{"formula": "amorphous B28N29H17C26 at 1.921 g/cm³", "xc": "ML-r2SCAN+rVV10", "remark": "a learned potential made the glass; the potential biases the coordination", "average atomic coordination": 3.0}
{"formula": "ScHfIn intermetallic", "sg": "#194", "xc": "ML-r²SCAN", "reflectance trough wavelength [nm]": 452}